Rough figures, taken from calculations and perturbed at random.

For diffusion of C-site N via C vacancies in diamond-cubic carbon (Fd-3m, singly negative, unpaired electrons: 2) (remark: If the spin changes on the way, to 0 unpaired electrons, the barrier in r2SCAN could be as low as 5.76 eV; If the spin changes on the way, to 0 unpaired electrons, the barrier in HSE06 could be as low as 6.05 eV, or lower if opposite spins part), the migration barrier (in all three dimensions) at the approximate r²SCAN level of theory is 6.82 eV.
With exchange and correlation described by approximate HSE06, the migration barrier (in all three dimensions) for diffusion of Mg-site Na via Mg vacancies in rock salt magnesium oxide (Fm-3m, triply negative) (remark: The guest and the vacancy have formal charges of one sign, so they may repel, and be kept together only by the definition) is about 1.6 eV.
Question: For Au migration by the interstitial mechanism in ZrSiO4 (I41/amd, zircon-type, charge +1), what is the migration barrier (along [0 0 1]) in approximate r²SCAN? Answer: 0.61 eV.
This section concerns Br migration by the interstitial mechanism in AlAs (F-43m, zinc-blende, charge -1), whose migration barrier (in all three dimensions) in approximate HSE06 is 0.75 eV.
Estimated migration barrier (within the (0 0 1) plane) for Sn migration by the interstitial mechanism in WSe2 (P63/mmc, bulk 2H, charge +2) (remark: r2SCAN's barrier changed by -0.26 eV from the smaller supercell to the larger, so it may not be converged in the cell's size) (approximate r²SCAN): about 1.0 eV.
The short answer is that the approximate HSE06 migration barrier (in all three dimensions) for interstitial Sb diffusion in rhombohedral lanthanum aluminate (R-3c, triply positive) is about 1.56 eV.
The approximate HSE06 functional places the migration barrier (along [0 0 1]) for Cu migration by the interstitial mechanism in GeO2 (P42/mnm, rutile, charge +1) at about 0.1 eV.
Next is interstitial Ge diffusion in bulk 2H-tungsten disulfide (P63/mmc, doubly positive) (remark: r2SCAN's barrier changed by -0.18 eV from the smaller supercell to the larger, so it may not be converged in the cell's size), where approximate HSE06 puts the migration barrier (within the (0 0 1) plane) at 1.36 eV.
According to approximate HSE06, the migration barrier (in all three dimensions) for Sb migration by the vacancy mechanism in Ge (Fd-3m, diamond-cubic, on Ge's site, paired with a vacancy of Ge, charge -2, unpaired electrons: 1) (remark: At the lowest form or the saddle a carrier is only weakly bound, and spreads over much of the supercell; The program warned of excitonic_instability at the lowest form or on the highest hop, so an electronic state may not be the lowest) equals 0.67 eV.
Approximate r²SCAN migration barrier (in all three dimensions) for diffusion of Mo-site Ge via Mo vacancies in bcc molybdenum (Im-3m): 1.58 eV.
For interstitial W diffusion in zircon-type hafnium silicate (I41/amd, doubly positive, unpaired electrons: 2), approximate r²SCAN gives the migration barrier (along [0 0 1]) as about 1.03 eV.
For the migration barrier (in all three dimensions) of diffusion of B-site Hf via B vacancies in zinc blende boron arsenide (F-43m, doubly negative) (remark: In r2SCAN the search met a form with two or more host atoms on other elements' sites, 1.5 eV under the path's top; In r2SCAN, at the lowest form, the triplet lies only +0.37 eV from the closed shell before it relaxes, and it has a path only in the smaller cell), approximate r²SCAN yields 3.2 eV.
